Estimates, from a fitted model

Sr(OsP₃)₄; ML-estimated bulk modulus; 179 GPa
Cs₃Ba₃Au₂Cl₁₅ / ML-estimated polycrystalline bulk modulus / 18.2 GPa
As for SiPd₃, its ML-estimated modulus of compression is 182 GPa.
In the case of Ta₀.₉₁I₀.₀₉, the room-temperature ML-estimated bulk modulus B is 97 gigapascals.